Surrogate-model predictions

hexagonal Al<sub>5</sub>C<sub>3</sub>N(0001)/rhombohedral MoS<sub>2</sub>(0001) interface by estimated r2SCAN+rVV10 → work of separation W<sub>sep</sub> 0.78 J m⁻²
fcc Th(100)/cubic TmMg(100) interface by estimated r2SCAN+rVV10 → work of separation W<sub>sep</sub> 2.11 J m⁻²
tetragonal V<sub>8</sub>N(100)/orthorhombic BaPbO<sub>3</sub>(001) interface by estimated r2SCAN+rVV10 (remark: this method failed a lab check: work of separation) → work of separation W<sub>sep</sub> 5.31 J m⁻²
Pm-3m YZn(111) on P63/mmc MnBi(10-10) by estimated r2SCAN+rVV10 → work of separation W<sub>sep</sub> 2.08 J m⁻²
orthorhombic CoB(001)/WC-type ZrTe(10-11) interface by estimated r2SCAN+rVV10 → work of separation W<sub>sep</sub> 3.53 J m⁻²
bcc Li(100)/rhombohedral BaGeF<sub>6</sub>(11-20) interface by estimated r2SCAN+rVV10 (remark: this method failed a lab check: work of separation) → work of separation W<sub>sep</sub> 2.18 J m⁻²
Pm-3m CoGa(111) on C2/m Ni3Sn4(001) by estimated r2SCAN+rVV10 → work of separation W<sub>sep</sub> 2.91 J m⁻²
orthorhombic LiC(011)/rock-salt NaI(100) interface by estimated r2SCAN+rVV10 → work of separation W<sub>sep</sub> 0.27 J m⁻²
Pm-3m MgPd(100) on P63/mmc TaS2(0001) by estimated r2SCAN+rVV10 → work of separation W<sub>sep</sub> 2.2 J m⁻²
I4/mmm MoSi2(110) on F-43m GaN(110) by estimated r2SCAN+rVV10 (remark: this method failed a lab check: work of separation) → work of separation W<sub>sep</sub> 2.17 J m⁻²
R-3m NaN3(01-12) on Pnma Ba3GeO(010) by estimated r2SCAN+rVV10 → work of separation W<sub>sep</sub> 0.51 J m⁻²
Fm-3m NbC(100) on Pnma ThS2(100) by estimated r2SCAN+rVV10 (remark: this method failed a lab check: work of separation) → work of separation W<sub>sep</sub> 0.86 J m⁻²